Surrogate-model predictions

SiGe (space group F-43m), P migration by the interstitial mechanism, ordered zinc-blende, charge 0 by ML-estimated HSE06 → migration barrier 0.69 eV
SiC (space group P6_3mc), migration of the indium interstitial, 4H, triply positive by ML-HSE06 → migration barrier 2.18 eV
HfSiO4 (space group I4_1/amd), migration of the tellurium interstitial, zircon-type, net charge 0 by ML-predicted HSE06 → migration barrier 0.38 eV
GaSb (space group F-43m), migration of the fluorine interstitial, zinc-blende, singly negative by ML-estimated HSE06 → migration barrier 0.94 eV
GaP (space group F-43m), migration of the boron interstitial, zinc-blende, net charge 0 by ML-predicted r²SCAN → migration barrier 0.93 eV
Si3N4 (space group P6_3/m), migration of the gold interstitial, β-phase, net charge 0 by ML-HSE06 → migration barrier 0.23 eV
CdTe (space group F-43m), migration of the manganese interstitial, zinc-blende, singly positive by surrogate r²SCAN → migration barrier 0.63 eV
Y2O3 (space group Ia-3), iodine–vacancy pair moving on the oxygen sublattice, bixbyite, triply positive by surrogate r²SCAN → migration barrier 2.18 eV
ordered Hf0.5Zr0.5O2 (space group Pc), migration of the silver interstitial, ordered ferroelectric, net charge 0 by ML-predicted r²SCAN → migration barrier 1.11 eV
ZnTe (space group F-43m), W migration by the interstitial mechanism, zinc-blende, charge +2 by ML-r²SCAN → migration barrier 1.13 eV
ZrO2 (space group P4_2/nmc), migration of the bismuth interstitial, tetragonal, net charge +5 by ML-r²SCAN → migration barrier 2.82 eV
ZnSe (space group F-43m), C migration by the interstitial mechanism, zinc-blende, charge 0 by ML-r²SCAN → migration barrier 0.94 eV